{"formula": "HfTh10TiN8", "sg": "Pca21, orthorhombic", "xc": "ML-r2SCAN", "L* value": 78.9}
{"formula": "La14In3Ga2Ni2", "sg": "P1, triclinic", "case": "(11-1) surface plane", "xc": "ML-r2SCAN", "average surface stress (fxx + fyy)/2 (positive in tension) [N/m]": 0.68}
{"formula": "Hf3CrSeS7", "sg": "R3m, rhombohedral", "xc": "ML-r²SCAN+rVV10", "Drude plasma energy (maximum over directions) [eV]": 1.30}
{"formula": "Ca2SeAu3Ge4", "sg": "P-4m2, tetragonal", "xc": "ML-r2SCAN", "ε2^inter(5 eV)": 6.56}
{"formula": "Ti4Al5", "sg": "I4/mmm, tetragonal", "xc": "ML-r2SCAN", "magnetization M [μB per atom]": 0.000}
{"formula": "Ba2Pt3RhBi4", "sg": "P-4m2, tetragonal", "xc": "ML-r²SCAN+rVV10", "lowest-energy plasmon [eV]": 11.4}
{"formula": "CaGa2P2O7", "sg": "R32, rhombohedral", "xc": "ML-r²SCAN shifted to the HSE06 gap", "static refractive index n(0)": 1.68}
{"formula": "amorphous Si61Ge31Sr8 oxide", "xc": "ML-r²SCAN+rVV10", "remark": "a learned potential made the glass", "mean coordination of the cations": 4.25}